Output of a DFT surrogate (not first-principles results).

crystal; symmetry; system; method; remark; (+/0) level relative to the valence band maximum [eV]
PdPtTi4Sn14O40; #2; Mn at the Pd position; ML-HSE06; further charges may be stable; 0.3
Li2ZnSiS4; Pmn21; interstitial S; ML-HSE06; further charges may be stable; 0.7
CdGa4As4Te; #160; In at the Cd position; ML-HSE06; further charges may be stable; 0.8
half-Heusler ZrRhSb; -; Te at the Sb position; ML-r2SCAN with HSE06 band edges; further charges may be stable; 1.5
HfS2; Fd-3m; Nb on Hf's site; ML-r2SCAN with HSE06 band edges; further charges may be stable; 1.1
YCuSe2; #62; Ni at the Cu position; ML-r2SCAN with HSE06 band edges; further charges may be stable; 0.5
MgZnGe2O6; #15; Al at the Zn position; ML-r2SCAN with HSE06 band edges; further charges may be stable; 4.3
Cu2CdGeTeSe3; #8; Sb at the Ge position; ML-HSE06; further charges may be stable; 0.6
Cu2CdSiTeSe3; #8; Mg at the Cu position; ML-r2SCAN with HSE06 band edges; further charges may be stable; 1.3
Cu2WS4; #121; interstitial H; ML-HSE06; further charges may be stable; 1.2
InAl3P4; #215; C at the P position; ML-HSE06; further charges may be stable; 0.0
Ag2Sr4O11; C2/m; interstitial Ag; ML-HSE06; further charges may be stable; 1.7
PbSi2O6; #12; Si monovacancy; ML-r2SCAN with HSE06 band edges; further charges may be stable; 1.4
Sr4ZrN4; #2; Nb at the Zr position; ML-DD-RSH-CAM; further charges may be stable; 2.4
Cd2P6O17; P21/c; interstitial P; ML-DD-RSH-CAM; further charges may be stable; 6.3
Cs2InCoTeAs3; P2; Te on Cs's site; ML-r2SCAN+rVV10 with HSE06 band edges; further charges may be stable; 0.5
BaGaInTe4; P4/nbm; Te vacancy; ML-HSE06; further charges may be stable; 0.7
Sn5TeSe4; #79; Se antisite on the Te site; ML-r2SCAN+rVV10 with HSE06 band edges; further charges may be stable; 0.0
PrVO4; #141; vanadium antisite on the Pr site; ML-DD-RSH-CAM; "further charges may be stable; 4f levels left out"; 2.6
Nb2O5; #15; O monovacancy; ML-DD-RSH-CAM; further charges may be stable; 4.5
Li8Cu8B9C30N9I16; #3; Li monovacancy; ML-HSE06; further charges may be stable; 0.0
InAlP2; #160; P antisite on the Al site; ML-r2SCAN with HSE06 band edges; further charges may be stable; 1.1
ZnMo2O7; #4; interstitial H; ML-HSE06; further charges may be stable; 3.5
Cs2HgGeTe2Se2; Pbcm; N on Ge's site; ML-HSE06; further charges may be stable; 0.8